Surrogate-model predictions

Compound	Case	Theory	Energy gain upon Pd_C(-1) + Co_i(+1) → Pd_C–Co_i(0) [eV]
3C-SiC	complex of substitutional palladium on the carbon sublattice and a cobalt interstitial	ML-HSE06	1.55